Surrogate-model predictions

## β-Si3N4, Sc_Si substitutional defect and the B-on-Si substitution side by side
surrogate HSE06 results
defect-pair binding energy for B_Si(0) + Sc_Si(-1) → B_Si–Sc_Si(-1): 0.59 eV

## α-quartz SiO2, Mg on Si's site next to P on O's site
estimated HSE06 results
binding energy when E_F lies at the conduction band's bottom: -1.34 eV

## θ-Al2O3, Cu interstitial and a single In atom replacing Al side by side
estimated HSE06 results
binding energy (positive if they attract) (In_Al(0) + Cu_i(+2) → In_Al–Cu_i(+2)): 0.05 eV

## beta-Ga2O3 (C2/m), one Cl atom in place of a host O atom next to Sb substituting for Ga
surrogate HSE06 results
association energy for Cl_O(+1) + Sb_Ga(0) → Cl_O–Sb_Ga(+1): 0.05 eV

## 2H-MoS2, Ge_Mo-N_S complex
ML-HSE06 results
binding energy of the complex formed via Ge_Mo(-1) + N_S(-1) → Ge_Mo–N_S(-2): -0.3 eV

## 4H-SiC, Ge_Si substitution next to an O_Si substitution
estimated HSE06 results
binding energy associated with Ge_Si(0) + O_Si(-2) → Ge_Si–O_Si(-2): 0.26 eV

## c-Si, complex of an extra Ni atom between lattice sites and an extra Fe atom between lattice sites at nearest-neighbour separation
ML-estimated HSE06 results
binding energy evaluated at mid-gap: 0.18 eV

## wurtzite AlN, 1NN complex of substitutional Mo on the Al site with Zr on the Al sublattice
surrogate HSE06 results
reaction energy gain for Mo_Al(+2) + Zr_Al(+1) → Mo_Al–Zr_Al(+3): -0.92 eV

## sinoite (Si2N2O), In on Si's site next to P on Si's site
ML-estimated HSE06 results
binding energy, neutral complex from neutral partners: 5.56 eV

## diamond, 1NN complex of one C atom in an interstitial position with O substituting for C
ML-estimated HSE06 results
binding energy (positive if they attract) (O_C(0) + C_i(0) → O_C–C_i(0)): 5.34 eV

## monoclinic ZrO2, single W atom replacing Zr and the Cu_i defect on neighbouring sites
ML-estimated HSE06 results
association energy for W_Zr(-1) + Cu_i(-1) + e⁻ → W_Zr–Cu_i(-3): 0.58 eV

## wurtzite BeO, I on O's site next to W on Be's site
ML-HSE06 results
complex binding energy for total charge -2: 3.18 eV

## cassiterite (SnO2), vacancy left by a missing Sn atom adjacent to the Mo_Sn substitutional defect
ML-predicted HSE06 results
binding energy (positive if they attract) (Fermi level at the valence band's top): 1.38 eV

## monoclinic HfO2 (P21/c), 1NN complex of La occupying one Hf site with one F atom in place of a host O atom
ML-estimated HSE06 results
binding energy of the -2 complex: 0.54 eV

## wurtzite GaN, C on Ga's site next to interstitial F
ML-HSE06 results
binding energy (positive if they attract) (Fermi level at mid-gap): 1.48 eV

## Hf0.5Zr0.5O2 in hafnia's polar orthorhombic form, with Hf and Zr in alternate (001) planes, first-neighbour pair formed by Cu substituting for Zr and La at a site normally held by Hf
ML-predicted HSE06 results
charge-conserving binding energy for Cu_Zr(-1) + La_Hf(-1) → Cu_Zr–La_Hf(-2): 0.55 eV

## CaF2 (Fm-3m), Ti-on-Ca substitution as a nearest neighbour of the Hf-on-Ca substitution
ML-estimated HSE06 results
charge-neutral pair binding energy: 0.58 eV

## wurtzite ZnO (P63mc), complex of substitutional In on the Zn site and Re on the Zn sublattice at nearest-neighbour separation
ML-predicted HSE06 results
equilibrium binding energy at the valence band's top: -1.35 eV

## zinc-blende GaAs (F-43m), nearest-neighbor pair of Zn at a Ga site and Al replacing a Ga atom
ML-HSE06 results
neutral complex dissociation energy: 0 eV

## bulk hexagonal BN, complex of an interstitial Be atom and Ti on the B sublattice at nearest-neighbour separation
ML-HSE06 results
binding energy, neutral complex from neutral partners: 1.45 eV

## anatase TiO2, Ba on Ti's site next to Ga on Ti's site
ML-HSE06 results
binding energy (positive if they attract) (Fermi level at mid-gap): 0.17 eV

## hexagonal La2O3, vanadium interstitial neighboring a zirconium substitutional on lanthanum
ML-HSE results
binding energy for neutral pair from neutral constituents (energy released on pairing): 0.95 eV